Values estimated by a neural network for possibly hypothetical materials

compound  symmetry  case  functional  γ_surf [J/m^2]
Bi2Ge2O7  P6/mmm  (10-11) surface  ML-r2SCAN  0.4